Estimated by a model fitted to DFT

Co [P63/mmc], As hopping via vacancies, hcp, on Co's site, paired with a vacancy of Co / estimated r2SCAN / migration barrier 0.79 eV